| compound | space group | case | theory | remark | transition level above valence band (0/-1) [eV] |
|---|---|---|---|---|---|
| NbBiNa2O6 | R3, no. 146 | Na_Bi | ML-hybrid DFT (HSE06) | further charges may be stable | 1.48 |
| PtZnMg3O6 | R-3c, no. 167 | C_O | ML-DD-RSH-CAM | further charges may be stable | 3.40 |
| PtP4F12 | I-43m, no. 217 | V_F | ML-r2SCAN with HSE06 band edges | further charges may be stable | 4.15 |
| MoOS | P63mc | O vacancy | ML-DD-RSH-CAM | further charges may be stable | 1.17 |